amorphous Si50Al50 oxide
functional: an ML model of a learned potential
density: 2.48 g/cc

amorphous SiTaScTiO$_{x}$ (Si:Ta:Sc:Ti = 50:34:8:8)
functional: an ML model of a learned potential
density: 4.05 g/cc

amorphous Si11Te81Se8
functional: an ML model of a learned potential
density: 5.19 g/cc

amorphous Se91Sr9 oxide
functional: an ML model of a learned potential
density: 3.77 g/cc

amorphous Ge–Sb–Se (24 at.% Ge, 13 at.% Sb and 63 at.% Se)
functional: an ML model of a learned potential
density: 4.42 g/cc

amorphous Si89Mn11 oxide
functional: an ML model of a learned potential
density: 2.31 g/cc

amorphous Al-Mg-O-N (cation ratio Al:Mg = 73:27, N/(N+O) = 0.07)
functional: an ML model of a learned potential
density: 2.88 g/cc

amorphous Si23S6Se35Te36
functional: an ML model of a learned potential
density: 3.89 g/cc